A fitted model's guesses (not first-principles results)

compound; symmetry; case; method; remark; result
HgSc2O4; C2/m; -; ML-DFT-HSE06; -; estimated energy gap 3.77 eV
amorphous Ge36Ga11Se31S22; -; -; an ML model of a learned potential; -; density (d) 4.25 g/cm³
ReK3H4Cl4; Pnma; -; ML-DFT-r2SCAN; -; G-modulus 9.0 GPa
Pm-3m MgAu(111)/P2_1/c As2Se3(010) interface; -; -; ML-r²SCAN+rVV10 with HSE06 band edges; this method failed a lab check; φBn 1.02 eV
Te0.79Ti0.21O2 glass; -; -; ML-r²SCAN+rVV10; a learned potential made the glass; mass per unit volume 5.26 g/cm³
Pt2NiCaO6; Cmmm; -; ML-r²SCAN, quasi-harmonic to first order; -; mean linear thermal expansion coefficient at 300 K from r2SCAN 5.5 ppm/K
FeAlDy2Ca4Ge5; C2/m; -; ML-DFT-r2SCAN; -; Drude plasma frequency 1.28 eV
Mo4W2Nb2Ta; C2/m; -; ML-DFT-r2SCAN; -; electron-phonon resistivity at 300 K 5.8 μΩ-cm
MgAs2; I4_122; substitutional selenium impurity at the arsenic site, growth conditions most conducive to defect formation; ML-r²SCAN with HSE06 band edges; further charges may be stable; energy of defect formation with the Fermi level at the gap centre 1.43 eV
η-Al2NiTi3N; -; -; ML-DFT-PBEsol; -; electron-phonon resistivity at 300 K 83 μΩ-cm
Cs2NaI3; Immm; -; ML-r²SCAN+rVV10; -; conduction-band effective mass 0.35 m_0
Al0.76Sc0.17Ge0.07O1.535 glass; -; -; ML-DFT-r2SCAN; a learned potential made the glass; ΔEf -3.13 eV/atom
MgHf4Ca3Na8Se16; P-1; -; ML-r²SCAN+rVV10; -; estimated energy gap 1.86 eV
amorphous B81Pt19 oxide; -; -; ML-r²SCAN+rVV10; a learned potential made the glass; Young's modulus E 38.6 GPa
Pt9ScY2; P4/mmm; -; ML-DFT-r2SCAN; -; Drude plasma frequency 4.44 eV
bilayer MgPTe3; -; -; ML-r²SCAN+rVV10; this method failed a lab check; ideal work of separation 0.247 J m-2
SrRaCl4; P4/mmm; -; ML-DFT-HSE06; -; estimated energy gap 6.25 eV
TaS4; C2/c; (010) surface, from the bulk band edges; ML-DFT-HSE06; -; IP 4.90 eV
junction between AgNbO3 and PbTiO3 on KTaO3(001); -; -; an ML model of a dielectric-dependent hybrid+SOC; this method failed a lab check; conduction-band offset (PbTiO3 minus AgNbO3) 0.46 eV
V3Ca5O12Cl apatite(10-11) slab; -; from the bulk band edges; ML-DFT-HSE06; -; IP 7.77 eV
Ga3Mn3Mg4; Im-3; -; ML-DFT-r2SCAN; -; Drude plasma frequency 2.92 eV
a-ZrO1.22N0.52–4H-SiC interface; -; -; ML-r²SCAN with hybrid band edges; "a learned potential made the glass; this method failed a lab check"; conduction band discontinuity (barrier for electrons) -0.37 eV
PbCuPd5Ru3; Pmm2; -; ML-DFT-r2SCAN; -; formation energy per atom 0.01 eV/atom
junction between AlAs0.5625P0.4375 and GaAs0.9375P0.0625 on GaAs0.8125P0.1875(110); -; -; ML-HSE06+SOC; this method failed a lab check; valence-band offset (AlAs0.5625P0.4375 minus GaAs0.9375P0.0625) -0.78 eV